Estimated by a model fitted to DFT

- AlN, diffusion of Al-site Fe via Al vacancies, charge state -4: estimated r²SCAN migration barrier 2.29 eV